Moreover, AlH5CBr3N2 has an ML-estimated electron affinity of 0.01 eV.